Machine-learning estimates, not calculations

HfSiO4 in I41/amd, I migration by the vacancy mechanism, zircon-type, on O's site, paired with a vacancy of O, charge +1
functional: ML-r²SCAN
migration barrier: 4.41 eV

ZnO, N$_\text{O}$–C$_\text{O}$ center
functional: surrogate HSE06
remark: shallow levels aren't counted
(+3/+1) thermodynamic transition level below the conduction band edge: 1.29 eV

A-type La$_{2}$O$_{3}$, Sn$_\text{La}$–Mo$_\text{La}$ center
functional: ML-predicted HSE06
remark: shallow levels aren't counted
(+3/+2) thermodynamic transition level above the valence band edge: 2.43 eV

antiferrodistortive SrTiO$_{3}$, Zn$_\text{Sr}$–Mg$_\text{Sr}$ center
functional: estimated HSE06
pairing energy for Mg$_\text{Sr}^{×}$ + Zn$_\text{Sr}^{•}$ ⇌ (Mg$_\text{Sr}$-Zn$_\text{Sr}$)$^{•}$ (> 0 is attractive): 0.08 eV

ordered zinc-blende SiGe in F-43m, cobalt diffusing interstitially, q=-1
functional: surrogate HSE06
migration barrier: 0.57 eV

monoclinic HfO$_{2}$, Va$_\text{O}$–Se$_\text{O}$ center
functional: ML-predicted HSE06
pairing energy for Se$_\text{O}^{×}$ + Va$_\text{O}$′′ ⇌ (Se$_\text{O}$-Va$_\text{O}$)′′ (> 0 is attractive): 0.96 eV

alpha-quartz SiO$_{2}$ in P3$_{2}$21, Zn$_\text{Si}$–Ge$_\text{Si}$ center
functional: ML-HSE06
pairing energy for neutral pair from neutral constituents (> 0 is attractive): 0.26 eV

GaN, N$_\text{i}$–Be$_\text{i}$ center
functional: ML-predicted HSE06
pairing energy for neutral pair from neutral constituents (> 0 is attractive): 3.25 eV

wurtzite AlN in P63mc, In on Al's site next to interstitial Co
functional: ML-predicted HSE06
pairing energy for neutral pair from neutral constituents (> 0 is attractive): 0.24 eV

wurtzite BeO in P6$_{3}$mc, scandium–vacancy pair moving on the beryllium sublattice, q=-1
functional: ML-predicted r²SCAN
migration barrier: 2.3 eV

alpha-Al$_{2}$O$_{3}$ in R-3c, Y$_\text{Al}$–Fe$_\text{Al}$ center
functional: ML-estimated HSE06
remark: shallow levels aren't counted
(+1/0) thermodynamic transition level above the valence band edge: 1.27 eV

AlAs, K$_\text{i}$–F$_\text{As}$ center
functional: ML-estimated HSE06
pairing energy for neutral pair from neutral constituents (> 0 is attractive): 1.3 eV

monoclinic ZrO2 in P21/c, Al on Zr's site next to W on Zr's site
functional: ML-estimated HSE06
pairing energy for E$_{F}$ at midgap (> 0 is attractive): 0.74 eV

zinc-blende GaAs in F-43m, Se on As's site next to interstitial Li
functional: ML-predicted HSE06
remark: shallow levels aren't counted
(+2/0) thermodynamic transition level above the valence band edge: 1.2 eV

4H-SiC in P6$_{3}$mc, Va$_\text{Si}$–Si$_\text{C}$ center
functional: ML-estimated HSE06
pairing energy for E$_{F}$ at midgap (> 0 is attractive): 2.44 eV

rutile (TiO$_{2}$), Mg$_\text{Ti}$–Ca$_\text{Ti}$ center
functional: ML-HSE06
pairing energy for Ca$_\text{Ti}$′′ + Mg$_\text{Ti}$′′ ⇌ (Ca$_\text{Ti}$-Mg$_\text{Ti}$)′′′′ (> 0 is attractive): -0.28 eV

InGaZnO$_{4}$ in P2/m, Sr$_\text{Ga}$–Si$_\text{O}$ center, an ordered alloy
functional: estimated HSE06
remark: shallow levels aren't counted
(+4/+3) thermodynamic transition level above the valence band edge: 1.15 eV

HfZrO$_{4}$ in Pc, C$_\text{i}$–Ag$_\text{Zr}$ center, an ordered alloy
functional: ML-estimated HSE06
remark: shallow levels aren't counted
(−1/−2) thermodynamic transition level below the conduction band edge: 1.89 eV

alpha-quartz GeO$_{2}$, P$_\text{Ge}$–Be$_\text{Ge}$ center
functional: ML-HSE06
remark: shallow levels aren't counted
(+1/0) thermodynamic transition level above the valence band edge: 1.8 eV

zinc-blende BN in F-43m, chromium diffusing interstitially, q=+1
functional: ML-r²SCAN
migration barrier: 1.99 eV

cubic Sc2O3 in Ia-3, Ta on Sc's site next to interstitial Mn
functional: surrogate HSE06
remark: shallow levels aren't counted
(+4/+3) thermodynamic transition level above the valence band edge: 2.11 eV

Si, Ag$_\text{Si}$–Ag$_\text{Si}$ center
functional: ML-estimated HSE06
pairing energy for Ag$_\text{Si}^{×}$ + Ag$_\text{Si}^{•}$ ⇌ (Ag$_\text{Si}$-Ag$_\text{Si}$)$^{•}$ (> 0 is attractive): 1.63 eV

ZnTe, phosphorus diffusing interstitially, q=+1
functional: estimated r²SCAN
migration barrier: 0.55 eV

diamond-cubic Ge in Fd-3m, Be on Ge's site next to Pd on Ge's site
functional: ML-HSE06
pairing energy for Be$_\text{Ge}$′′ + Pd$_\text{Ge}^{•}$ + h⁺ ⇌ (Be$_\text{Ge}$-Pd$_\text{Ge}$)$^{×}$ (> 0 is attractive): 0.83 eV

2H-WSe$_{2}$, Zn$_\text{W}$–Li$_\text{W}$ center
functional: estimated HSE06
remark: shallow levels aren't counted
(−2/−3) thermodynamic transition level above the valence band edge: 1.18 eV

ZnSe, iron–vacancy pair moving on the zinc sublattice, q=-2
functional: ML-estimated r²SCAN
migration barrier: 1.35 eV

bixbyite In$_{2}$O$_{3}$ in Ia-3, zirconium diffusing interstitially, q=+2
functional: estimated HSE06
migration barrier: 1.88 eV

rutile SnO$_{2}$, Cu$_\text{i}$–Cd$_\text{Sn}$ center
functional: ML-predicted HSE06
remark: shallow levels aren't counted
(+1/0) thermodynamic transition level above the valence band edge: 1.1 eV

zinc-blende InP in F-43m, As on In's site next to Zn on In's site
functional: ML-predicted HSE06
pairing energy for As$_\text{In}^{••}$ + Zn$_\text{In}$′ ⇌ (As$_\text{In}$-Zn$_\text{In}$)$^{•}$ (> 0 is attractive): 0.59 eV

zircon-type ZrSiO$_{4}$, Ta$_\text{Zr}$–F$_\text{O}$ center
functional: estimated HSE06
remark: shallow levels aren't counted
(+2/+1) thermodynamic transition level above the valence band edge: 4.57 eV

Ru, oxygen–vacancy pair moving on the ruthenium sublattice
functional: ML-r²SCAN
migration barrier: 1.48 eV